Estimates, from a fitted model

# ML-estimated bulk modulus [GPa]; ML-estimated Debye temperature Θ_D [K]
Ag6As, 87 193
Ga12CuTePb2S20, 40.2 258
Sr(CoSb3)4, 91 287
Cr3As7, 113 393
MnSn2Te4, 30.7 166
Sr2CuSi2O7, 99 460
CaTi0.2Ge1.8O5, 115 474
Rb2Ca(CO3)2, 45.4 338
HoHO2 (Pnma), 111 401
Ba2Mn3O8 (C2/m), 114 395
ZrMoOs, 233 340
Ge2Pd2As3F27, 16.5 222
Sr(PCl6)Cl, 16.7 186
Sr0.9Ca0.1TiO3, 170 528
BaCo2O4, 98 342
CaMoSO6, 44.2 332